Neural-network predictions for possibly hypothetical materials (not calculations).

Task: estimate the ML-RPBE result for the (112) surface of LaZn3Si in I4mm.
Answer: RPBE adsorption energy of N -0.29 eV

Task: estimate the ML-r²SCAN+rVV10 with HSE06 band edges result for the Bi(0001)/BaWO4(101) interface.
Answer: n-type Schottky barrier height 3.30 eV

Task: estimate the ML-r2SCAN result for BaGa2Se5Sr in #29 (at a temperature of 300 K).
Answer: κL (isotopically pure) 0.80 W/m·K

Q: What does ML-HSE06+SOC give for an Al0.25Ga0.75As0.875P0.125/Si0.125Ge0.875 heterostructure, strained to GaAs (001) (remark: this method failed a lab check)?
A: The electron barrier from Al0.25Ga0.75As0.875P0.125 into Si0.125Ge0.875 is -0.19 eV.

Task: estimate the ML-r²SCAN with HSE06 band edges result for C on N's site in SiN2 in Pa-3 (remark: further charges may be stable).
Answer: (1+/0) charge transition level above the VBM 0.63 eV

Task: estimate the ML-r²SCAN+rVV10 result for a-Lu0.88Hf0.12O0.27N0.86 (remark: a learned potential made the glass).
Answer: Young's modulus 124 GPa

Task: estimate the ML-r²SCAN+rVV10 result for InMnP2S8Sn2 in #4 (at a temperature of 300 K).
Answer: κL (isotopically pure) 0.75 W/m·K

Q: What does ML-r²SCAN+rVV10 with HSE06 band edges give for the Na(110)/Si2N2O(010) interface?
A: The n-type Schottky barrier height is 3.27 eV.

Q: What does ML-r2SCAN give for La3Al2Ge2 in Immm?
A: The room-temperature resistivity is 74 μΩ cm.

Q: What does ML-HSE06+SOC give for AlAs0.5625P0.4375/In0.75Al0.25As on InP(001) (remark: this method failed a lab check)?
A: The electron barrier from AlAs0.5625P0.4375 into In0.75Al0.25As is -0.23 eV.

Task: estimate the ML-r2SCAN result for CrMnSi4 in #22.
Answer: estimated band gap Eg 0.00 eV

Task: estimate the ML-r²SCAN with hybrid band edges result for amorphous MgO on InGaP2 (remark: a learned potential made the glass; this method failed a lab check).
Answer: conduction-band offset ΔEc (MgO relative to InGaP2) 1.43 eV

Task: estimate the ML-r²SCAN+rVV10 result for CaFe2O4-type SrIn2O4(001) on a cubic RbBr(100) substrate (remark: this method failed a lab check).
Answer: work of separation 0.49 J m⁻²

Q: What does ML-PBEsol give for the (10-13) face of AlLa2Ru3 in #194?
A: The surface energy σ is 1.42 J m⁻².

Q: What does ML-r²SCAN with HSE06 band edges give for the point defect S_i in La6S12U in #148 (remark: further charges may be stable)?
A: The (1+/0) charge transition level above the VBM is 0.60 eV.

Task: estimate the ML-r²SCAN+rVV10 result for the Ir(111)/4H-type SiC(10−10) interface (remark: this method failed a lab check).
Answer: work of separation 3.65 J m⁻²

Task: estimate the ML-r2SCAN result for the (001) face of Ag2CoSc2 in #139.
Answer: ΔE_ads(CH3) at the r²SCAN level 0.82 eV

Q: What does ML-r²SCAN+rVV10 give for a-Si0.88H0.12 (density 2.464 g/cm³) (remark: a learned potential made the glass)?
A: The E_form is 0.27 eV per atom.

Q: What does ML-r2SCAN give for PdSi on an a-ZrO2 substrate, with 2 O/nm² at the interface (remark: a learned potential made the glass; this method failed a lab check)?
A: The gate electrode EWF is 4.03 eV.

Q: What does ML-r2SCAN give for AlCu3La3 in #63?
A: The modulus of rigidity (G) is 14.6 GPa.

Q: What does ML-r²SCAN+rVV10 with HSE06 band edges give for P42/mnm IrO2(100) on P21/c La2SiO5(100) (remark: this method failed a lab check)?
A: The n-type Schottky barrier height is 3.79 eV.

Q: What does ML-r²SCANh give for RbBaUS4 in I4mm?
A: The ε∞ is 5.04.

Q: What does ML-r2SCAN give for B2Ni3Ta4 in #189?
A: The modulus of rigidity (G) is 104 GPa.

Q: What does ML-HSE06 give for Bi15S56SbZr16 in #166?
A: The estimated band gap Eg is 1.54 eV.

Task: estimate the ML-r²SCAN+rVV10 with HSE06 band edges result for P-62m TaN(10-11) on P2/c InNbO4(010) (remark: this method failed a lab check).
Answer: n-type Schottky barrier height 0.76 eV

Task: estimate the ML-HSE06 result for the (010) face of Na3BO3 (trisodium borate) in #63 (from the bulk band edges).
Answer: IP 4.53 eV

Task: estimate the ML-r²SCAN+rVV10 result for S5SbScSn in #11.
Answer: incompressibility 34.0 GPa

Task: estimate the ML-r2SCAN result for the (10-1) face of Rb4Se4Si in #9.
Answer: surface energy σ 0.18 J m⁻²

Q: What does ML-r2SCAN give for C4Cr16Si in #12?
A: The incompressibility is 145 GPa.

Q: What does ML-r2SCAN give for Ba2O9Pa3 in #197?
A: The ΔEf is -3.64 eV per atom.

Task: estimate the ML-r²SCAN+rVV10 result for CuRbS4W in #17.
Answer: hole effective mass mh* 2.04 m0

Task: estimate the ML model of the study of adsorption in HSE06 (starting from r²SCAN's structures) result for the (100) face of cubic CaO6Sr2W.
Answer: E_ads of CO (HSE06) -0.79 eV